# Surrogate-model predictions

ML-r²SCAN+U gives ZrNi6Pd2O12 (Cc) a modulus of rigidity (G) of 72 GPa.